Surrogate-model predictions

Within surrogate r2SCAN, V$_{\mathrm{O}}$-mediated P$_{\mathrm{O}}$ diffusion in HfO$_{2}$ [Pca2$_{1}$] (polar orthorhombic, -1 charge state) is found to have a migration barrier of 2.92 eV.